{"compound": "As4MoO12", "space_group": "C2/c, #15", "method": "ML-HSE06", "estimated E_g [eV]": 2.56}
{"compound": "BrHg2In", "space_group": "Cmcm, #63", "method": "ML-HSE06", "estimated E_g [eV]": 0.00}